Estimated by a model fitted to DFT

Calculations on Ni at a Hf site paired with a Co_i interstitial in monoclinic HfO2 with ML-estimated HSE06 yield a binding energy for Ni_Hf(-2) + Co_i(0) → Ni_Hf–Co_i(-2) of 0.91 eV.

Calculations on Cr migration by the interstitial mechanism in SiC (F-43m) (3C, charge +3) with ML-r2SCAN yield a rate-limiting migration barrier of 2.88 eV.